Predictions of a model fitted to DFT for known or invented materials (not first-principles results)

At the ML-r2SCAN+rVV10 with HSE06 band edges level, Pnma PtSi(101) on Pm-3m KTaO3(100) (remark: this method failed a lab check) shows a p-SBH of 3.4 eV.
At the ML-r2SCAN+rVV10 with HSE06 band edges level, the Mo3Ga (100) [Pm-3n]/LuNbO4 (110) [C2/c] contact (remark: this method failed a lab check) shows a p-SBH of 4.0 eV.